crystal & space group & system & theory & remark & result \\
\hline
In2SnS4 & Pnma & S and In on each other's sites, charge: 0 & ML-r²SCAN+rVV10 & - & defect formation energy E_form of a closely spaced antisite pair 3.95 eV \\
Ho₁₁In₆Ge₄ & P4/m & - & ML-r²SCAN & 4f levels left out & estimated band gap 0.00 eV \\
ScInO₃ & R3c & - & ML-r²SCAN & without LO-TO splitting & highest phonon wavenumber at q = 0 (without LO–TO splitting) 646 1/cm \\
Hf₂TcRh & Fm3̄m & neutral Tc monovacancy, Tc-rich regime & ML-r²SCAN & - & E_f 2.57 eV \\
Ni₀.₅Mo₀.₃₉Al₀.₁₁ glass & - & - & ML-r²SCAN & a learned potential made the glass & ΔE_form 0.02 eV/atom \\
Hf₄ScSe₇ & Cm & - & ML-r²SCAN+rVV10 & - & free-carrier plasma frequency 2.86 eV \\
Y₄PtTeS₂ & P2/m & - & ML-r²SCAN & - & free-carrier plasma frequency 2.78 eV \\
BiInIr2S6 & P21/m & In vacancy, in the growth that favours it most & ML-r²SCAN with HSE06 band edges & further charges may be stable & defect formation energy at mid-gap 0.90 eV \\